# Machine-learning estimates

Q: What does ML-r2SCAN+rVV10 give for In (101)/LiAlO2 (100) (remark: this method failed a lab check)?
A: The work of separation is 0.4 J/m².

Task: estimate the ML-r2SCAN+rVV10 result for amorphous La80Nb20 oxide (remark: a learned potential made the glass).
Answer: density 6.0 g/cm³

Task: estimate the ML-r2SCAN result for VO(PO4) (space group Pna21, No. 33).
Answer: electronic permittivity 4.1

Q: What does ML-r2SCAN+rVV10 with HSE06 band edges give for a film of CaAg (001) [Cmcm] on CoAl2O4 (100) [Fd-3m] (remark: this method failed a lab check)?
A: The electron barrier is 2.5 eV.